Crystal, Space group, System, Theory, Remark, Result
MgZn₂S₃, "Cmc2₁, no. 36", temperature: 300, ML-r2SCAN meta-GGA, -, "average LTC at 300 K excluding isotope scattering, from r2SCAN Boltzmann transport calculations 16.7 W/(m·K)"
β-AlₓIn₁₋ₓGaO₃ (x = 0.75)/β-AlₓIn₁₋ₓGaO₃ (x = 0.5) heterojunction on a (010) β-Ga₂O₃ substrate, -, -, an ML model of a dielectric-dependent hybrid + SOC, this method failed a lab check, conduction band offset (β-Al₀.₅In₀.₅GaO₃ relative to β-Al₀.₇₅In₀.₂₅GaO₃) -0.63 eV
YIn in contact with In₂AsP(001), -, -, ML-r2SCAN with HSE06 band edges, this method failed a lab check, φBn -0.35 eV
SrMg7Zn56O64, Cm, -, ML-r2SCAN meta-GGA, -, incompressibility 142 GPa
Al₂ZnS₄ (121) surface, "Pnma, no. 62", from the bulk band edges, ML-r2SCAN meta-GGA, -, ionization potential 7.07 eV
Cs₂K₃Ce₃Cr₂P₂O₁₆, "P1̄, no. 2", Hᵢ, "an ML model of the study of a defect (r2SCAN, against HSE06's band edges)", further charges may be stable, ΔHf of the defect at EF = E_VBM + Eg/2 in its most favorable growth limit 1.00 eV
V2Zn2InCuO8, Fm-3, "V migration by the vacancy mechanism, charge: 2, path: the easiest", ML-r2SCAN+U on a learned potential's paths, -, migration barrier 2.03 eV
amorphous Ta65Hf20Co15 oxynitride with 36% N, -, -, ML-r2SCAN with HSE06's shift, a learned potential made the glass; this method failed a lab check, estimated Tauc bandgap Eg 3.34 eV